* Hf2ZrPd3 (P4/mmm): ML-r2SCAN R(550 nm) 57.6 %
* Pt2Nd2Ca (R-3): ML-r2SCAN R(550 nm) 47.7 %
* Rh2Ru6Ir6Cu3Mg9Sm9 (P-62m): ML-r2SCAN R(550 nm) 58.2 %
* Sn8Se7S (I41md): ML-r2SCAN R(550 nm) 61.1 %
* RhS4 (P21/c): ML-r2SCAN+rVV10 R(550 nm) 35.3 %
* Ti3S (I-4): ML-r2SCAN R(550 nm) 56.4 %
* Mg8Ta3InGa8 (R-3): ML-r2SCAN R(550 nm) 59.1 %
* NiIr4CuZn2 (P4/mmm): ML-r2SCAN R(550 nm) 61.2 %